Approximate values from a learned model for materials that may not exist.

ML-hybrid DFT (HSE06) gives the (001) face of Pb₂Sb₂Si₂O₉ [P2₁/c, monoclinic] (from the bulk band edges) an ionization potential (IP) of 5.85 eV.

ML-hybrid DFT (HSE06) gives the (0001) face of CrCuSe₂O₈ [P3̄m1, trigonal] (from the bulk band edges) an ionization potential (IP) of 8.28 eV.

ML-hybrid DFT (HSE06) gives the (110) face of Al₂Ba₃P₄ [C2/c, monoclinic] (from the bulk band edges) an ionization potential (IP) of 3.46 eV.

ML-DFT (r2SCAN) predicts that the (100) surface of ZrSc2TiO7 [C2/m] (from the bulk band edges) has an ionization potential (IP) of 6.97 eV.